Estimated by a model fitted to DFT

Within ML-HSE06, the tellurium-calcium pair (Te_O–Ca_Hf) in monoclinic HfO2 [P21/c, No. 14] is found to have a pair binding energy for Fermi level at the host's own trapped hole's level (positive = bound) of 1.79 eV.